ML estimates for materials that may not exist (not first-principles results).

ML-r2SCAN+rVV10 run on Hg4In8Sn4AsP15 (Cm), temperature: 300 finished: average lattice thermal conductivity κL at 300 K without isotope scattering (Boltzmann transport equation, r2SCAN) = 3.5 W/(m·K)